These calculated values have been blurred a little, so none is exact

Compound & Symmetry & System & Theory & Result \\
\hline
SiGe & F-43m & Br(i) in charge state -1, ordered zinc-blende & approximate r2SCAN & diffusion barrier (in all three dimensions) 1.74 eV \\
rhombohedral LiTaO3 & - & Pt_int in the +2 charge state & approximate r2SCAN & energy barrier for diffusion (excluding formation) (in all three dimensions) 1.71 eV \\
GeO2 & P42/mnm & Ge-site Ta with an adjacent Ge vacancy, q = -3, rutile & approximate r2SCAN & migration energy (along [0 0 1]) 3.9 eV \\
diamond & - & H on interstitial sites in charge state +1 & approximate r2SCAN & energy barrier for diffusion (excluding formation) (in all three dimensions) 0.32 eV \\
Ga2O3 & C2/m & F on interstitial sites [-1], β-phase & approximate r2SCAN & rate-limiting migration barrier (along [0 1 0]) 0.53 eV \\
MgO & Fm-3m & -2 state of the Ca_Mg-V_Mg pair, rock-salt & approximate HSE06 & diffusion barrier (in all three dimensions) 2.18 eV \\
BN & F-43m & 0 state of interstitial O, zinc-blende & approximate HSE06 & diffusion barrier (in all three dimensions) 2.37 eV \\
zinc-blende ZnS & - & +3 state of interstitial Mo atoms, unpaired electrons: 3 & approximate r2SCAN & diffusion barrier (in all three dimensions) 1.04 eV \\
YOF & R-3m & interstitial Br atom [+1], rhombohedral & approximate r2SCAN & activation energy for migration (in all three dimensions) 1.27 eV \\
GaAs & - & vacancy-assisted Si on Ga sites (with V_Ga) with charge -2, zinc-blende & approximate HSE06 & hopping barrier for long-range diffusion (in all three dimensions) 3.01 eV \\
bulk 2H-MoS2 & - & He_i(0) & approximate HSE06 & migration barrier (within the (0 0 1) plane) 0.98 eV \\